Q: What does ML-HSE give for C4H5N3O5 [P-1]?
A: The estimated band gap is 4.07 eV.

Q: What does ML-HSE give for In2CaTe4 [P-1]?
A: The estimated band gap is 1.56 eV.